{"formula": "a-Si₀.₄₆Al₀.₃₆B₀.₁₈O₁.₆₀₃N₀.₀₈₄", "xc": "ML-r²SCAN+rVV10", "remark": "a learned potential made the glass", "energy of formation ΔEf [eV/atom]": -2.83}
{"formula": "amorphous Si56H19N25 at 1.956 g/cm³", "xc": "ML-r²SCAN+rVV10", "remark": "a learned potential made the glass", "energy of formation ΔEf [eV/atom]": -0.29}
{"formula": "Co₆₉C₃₁ amorphous alloy (at.%, ρ = 2.153 g/cm³)", "xc": "ML-r²SCAN+rVV10", "remark": "a learned potential made the glass", "energy of formation ΔEf [eV/atom]": 0.44}
{"formula": "amorphous Ge26Si25Se29Te20", "xc": "ML-r²SCAN+rVV10", "remark": "a learned potential made the glass", "energy of formation ΔEf [eV/atom]": -0.08}
{"formula": "a-(SiO₂)₀.₅(HfO₂)₀.₃₆₄(Al₂O₃)₀.₁₃₆", "xc": "ML-r²SCAN+rVV10", "remark": "a learned potential made the glass", "energy of formation ΔEf [eV/atom]": -3.23}
{"formula": "amorphous Si54N35H11 at 2.552 g/cm³", "xc": "ML-r²SCAN+rVV10", "remark": "a learned potential made the glass", "energy of formation ΔEf [eV/atom]": -0.53}
{"formula": "a-(Ta₂O₅)₀.₅₃₃(HfO₂)₀.₃₃₃(Al₂O₃)₀.₁₃₃", "xc": "ML-r²SCAN+rVV10", "remark": "a learned potential made the glass", "energy of formation ΔEf [eV/atom]": -3.18}
{"formula": "Ca₈₂Mg₁₄La₄ amorphous alloy (at.%)", "xc": "ML-r2SCAN", "remark": "a learned potential made the glass", "energy of formation ΔEf [eV/atom]": 0.06}